A fitted model's guesses (not calculations).

ML-DFT-HSE06 gives SnGeF₆ [C2/c, No. 15] an index of refraction (n) of 1.610.
ML-HSEsol, of the electrons alone, at long wavelengths predicts that CsBrCl [Fmm2] has an index of refraction (n) of 1.76.
ML-DFT-r2SCAN gives CaAgSnP₇Pb [P4̄2c, No. 112] an index of refraction (n) of 3.52.
ML-DFT-HSE06 gives HgSbO3 [R-3] an index of refraction (n) of 2.06.